Rough figures, taken from calculations and perturbed at random

cubic indium sesquioxide, pair made of N incorporated on the O sublattice and Ga incorporated on the In sublattice; approximate DFT-HSE06; transition level above valence band (+3/+2) 1.18 eV
monoclinic hafnium dioxide, pair made of H at an interstitial site and W incorporated on the Hf sublattice; approximate DFT-HSE06; binding energy (positive if they attract) (between neutral defects) 2.79 eV